ML estimates for possibly hypothetical materials (not first-principles results):

formula	space group	case	method	remark	result
MgO6Sr2Te	C2/m	Sr-site Ti, growth conditions most conducive to defect formation	ML-r²SCAN with HSE06 band edges	further charges may be stable	formation energy with the Fermi level at midgap 3.06 eV
Al2Mo4O9	C2/m	Cl on O's site, in the growth that favours it most	ML-r²SCAN with HSE06 band edges	further charges may be stable	formation energy with the Fermi level at midgap 2.20 eV
Mg2C3 (magnesium carbide)	Pnnm	C-site Si	an ML model of the study of a defect (r²SCAN+rVV10, against HSE06's band edges, with one trapped carrier's self-interaction removed)	further charges may be stable	E_f(defect) at E_F = (E_V + E_C)/2 for the most favorable chemical potentials 2.84 eV
Zn3HgO4	I-42m	O vacancy, in the growth that favours it most	ML-r²SCAN with HSE06 band edges	further charges may be stable	formation energy with the Fermi level at midgap 0.54 eV